# Approximate values from a learned model for known or invented materials (not calculations)

With ML-r2SCAN+rVV10, we obtain for Sr3SiCl2 (Immm, #71) a hole mass of 0.5 m_e.